Values estimated by a neural network for materials that may not exist (not first-principles results).

We ran ML-r²SCAN on amorphous silicon yttrium titanium tantalum oxide (Y/(Si+Y+Ti+Ta) = 0.25, Ti/(Si+Y+Ti+Ta) = 0.16, Ta/(Si+Y+Ti+Ta) = 0.05) (remark: a learned potential made the glass) and found that its predicted Eg (with band tails) is 3.39 eV.

We ran ML-r²SCAN on TlGaH6Pt (#225) and found that its shear modulus is 11.3 GPa.

When a VIr contact to Si (100), with N segregation is calculated with ML-r2SCAN with HSE06 band edges (remark: this method failed a lab check), the electron Schottky barrier is 0.59 eV.

When VLi3Se4 (#121) is calculated with ML-r2SCAN+rVV10, the CBM effective mass is 2.33 m_e.